{"compound": "tetragonal CdKRbCl4", "space_group": "#107", "method": "ML-r2SCAN+rVV10 shifted to the HSE06 gap", "refractive index at 589 nm (across c)": 1.68}
{"compound": "trigonal PuNaCsCl6", "space_group": "#163", "method": "ML-r2SCAN+rVV10 shifted to the HSE06 gap", "refractive index at 589 nm (across c)": 1.68}
{"compound": "rhombohedral RhSmBa3O6", "space_group": "#167", "method": "ML-r2SCAN shifted to the HSE06 gap", "refractive index at 589 nm (across c)": 2.12}
{"compound": "tetragonal rubidium tetrachloroplatinate", "space_group": "#123", "method": "ML-r2SCAN+rVV10 shifted to the HSE06 gap", "refractive index at 589 nm (across c)": 1.74}
{"compound": "rhombohedral ThCaP2", "space_group": "#166", "method": "ML-r2SCAN+rVV10 shifted to the HSE06 gap", "refractive index at 589 nm (across c)": 3.72}
{"compound": "tetragonal ZnMg2F6", "space_group": "#136", "method": "ML-r2SCAN+U shifted to the HSE06 gap", "refractive index at 589 nm (across c)": 1.41}
{"compound": "trigonal BiZnAgF6", "space_group": "#149", "method": "ML-r2SCAN+U shifted to the HSE06 gap", "refractive index at 589 nm (across c)": 1.66}
{"compound": "hexagonal Ru2BaH6", "space_group": "#186", "method": "ML-r2SCAN shifted to the HSE06 gap", "refractive index at 589 nm (across c)": 3.01}
{"compound": "trigonal potassium hexafluorosilicate", "space_group": "#164", "method": "ML-r2SCAN+U shifted to the HSE06 gap", "refractive index at 589 nm (across c)": 1.42}
{"compound": "tetragonal Cu2SrSe2", "space_group": "#141", "method": "ML-r2SCAN+rVV10 shifted to the HSE06 gap", "refractive index at 589 nm (across c)": 2.60}
{"compound": "tetragonal GaYLi2F8", "space_group": "#119", "method": "ML-r2SCAN shifted to the HSE06 gap", "refractive index at 589 nm (across c)": 1.44}
{"compound": "rhombohedral K2ThB2S6", "space_group": "#166", "method": "ML-r2SCAN shifted to the HSE06 gap", "refractive index at 589 nm (across c)": 2.29}
{"compound": "tetragonal Cu2HfBa6Cl2O9", "space_group": "#139", "method": "ML-r2SCAN shifted to the HSE06 gap", "refractive index at 589 nm (across c)": 2.18}
{"compound": "hexagonal AgSrAs", "space_group": "#187", "method": "ML-r2SCAN+rVV10 shifted to the HSE06 gap", "refractive index at 589 nm (across c)": 4.05}
{"compound": "tetragonal Cu2CeTlCl8", "space_group": "#97", "method": "ML-r2SCAN+U shifted to the HSE06 gap", "refractive index at 589 nm (across c)": 1.85}
{"compound": "trigonal Cs2PuLu2O8", "space_group": "#164", "method": "ML-r2SCAN+U shifted to the HSE06 gap", "refractive index at 589 nm (across c)": 2.20}
{"compound": "rhombohedral SnAc3Na3O8", "space_group": "#166", "method": "ML-r2SCAN+rVV10 shifted to the HSE06 gap", "refractive index at 589 nm (across c)": 1.89}
{"compound": "tetragonal Zn2AsH", "space_group": "#122", "method": "ML-r2SCAN shifted to the HSE06 gap + SOC", "refractive index at 589 nm (across c)": 3.53}
{"compound": "BaFe3(CO3)4", "space_group": "R3", "method": "ML-r2SCAN+U shifted to the HSE06 gap", "refractive index at 589 nm (across c)": 1.84}
{"compound": "trigonal MoSnCdO6", "space_group": "#163", "method": "ML-r2SCAN shifted to the HSE06 gap", "refractive index at 589 nm (across c)": 2.46}
{"compound": "tetragonal InXe2F10P", "space_group": "#140", "method": "ML-r2SCAN+rVV10 shifted to the HSE06 gap", "refractive index at 589 nm (across c)": 1.59}
{"compound": "HgNiO2", "space_group": "P63/mmc", "method": "ML-r2SCAN+U shifted to the HSE06 gap", "refractive index at 589 nm (across c)": 2.61}
{"compound": "Co6SrZnO8", "space_group": "P-31m", "method": "ML-r2SCAN shifted to the HSE06 gap", "refractive index at 589 nm (across c)": 2.20}
{"compound": "rhombohedral ThCaN2", "space_group": "#166", "method": "ML-r2SCAN+rVV10 shifted to the HSE06 gap", "refractive index at 589 nm (across c)": 2.85}
{"compound": "tetragonal CoRbO2", "space_group": "#122", "method": "ML-r2SCAN+U shifted to the HSE06 gap", "refractive index at 589 nm (across c)": 2.31}
{"compound": "tetragonal NpBiO4", "space_group": "#123", "method": "ML-r2SCAN shifted to the HSE06 gap", "refractive index at 589 nm (across c)": 2.68}
{"compound": "LiLa2VO6", "space_group": "R-3", "method": "ML-r2SCAN shifted to the HSE06 gap", "refractive index at 589 nm (across c)": 2.41}
{"compound": "rhombohedral SmCaAsSe", "space_group": "#160", "method": "ML-r2SCAN+rVV10 shifted to the HSE06 gap", "refractive index at 589 nm (across c)": 3.53}
{"compound": "BaHf(NdO3)2", "space_group": "R-3", "method": "ML-r2SCAN shifted to the HSE06 gap", "refractive index at 589 nm (across c)": 2.00}
{"compound": "SrZnSbH", "space_group": "P3m1", "method": "ML-r2SCAN shifted to the HSE06 gap", "refractive index at 589 nm (across c)": 3.84}
{"compound": "tetragonal Ag4Cl3Br", "space_group": "#121", "method": "ML-r2SCAN+rVV10 shifted to the HSE06 gap", "refractive index at 589 nm (across c)": 2.02}
{"compound": "trigonal VSnTlBr6", "space_group": "#149", "method": "ML-r2SCAN+U+rVV10 shifted to the HSE06 gap", "refractive index at 589 nm (across c)": 1.95}